Estimated by a model fitted to DFT

[ML-predicted HSE06] wurtzite GaN, complex of Mg substituting for Ga and an O interstitial (remark: shallow levels aren't counted): transition level above valence band (0/-1) = 1.19 eV
[ML-predicted HSE06] monoclinic HfO2, Hf vacancy next to a Cu atom at an interstitial site (remark: shallow levels aren't counted): transition level above valence band (-1/-2) = 1.9 eV
[ML-estimated HSE06] alpha-quartz SiO2, iron in place of one silicon atom next to a vacancy on the silicon site (remark: shallow levels aren't counted): E(-2/-3) − E_VBM = 5.88 eV
[ML-HSE06] ZrSiO4 (space group I41/amd), 1NN complex of substitutional Mg on the Si site with the Ta-on-Zr substitution: binding energy of the pair in charge state -2 = 0.31 eV
[ML-HSE06] InGaZnO4 (space group P2/m), Hf at a site normally held by Ga immediately neighbouring Re occupying one In site, an ordered alloy: energy lowering upon pairing, Hf_Ga(+1) + Re_In(+2) → Hf_Ga–Re_In(+3) = -0.38 eV
[ML-predicted HSE06] wurtzite ZnO (space group P63mc), Mo substituting for Zn paired with the H_i defect at nearest-neighbour distance: binding energy (positive if they attract) (Fermi level at the valence band's top) = -1.44 eV
[surrogate r2SCAN] SiC (space group F-43m), F_Si–V_Si pair [-1], 3C: diffusion barrier = 5.95 eV
[ML-estimated HSE06] zinc-blende GaP, Te on P's site next to Te on P's site: binding energy of the complex formed via Te_P(+1) + Te_P(+1) → Te_P–Te_P(+2) = -0.41 eV
[estimated HSE06] bulk 2H-WS2, rhenium substituting for tungsten paired with a vacant tungsten site: stabilization energy of the pair in Re_W(+1) + v_W(-1) → Re_W–v_W(0) = 0.64 eV
[ML-predicted HSE06] α-Al2O3, Fe_Al-Co_i pair: binding energy (positive if they attract) (Fe_Al(-1) + Co_i(-1) → Fe_Al–Co_i(-2)) = 1.07 eV
[estimated HSE06] bixbyite In2O3, Sr_In-Zn_In pair (remark: shallow levels aren't counted): energy of the 0/-1 transition above the valence band top = 1.26 eV
[ML-predicted HSE06] monoclinic ZrO2, substitutional niobium on the zirconium sublattice beside an indium atom occupying a zirconium site: binding energy at E_F = mid-gap = 0.31 eV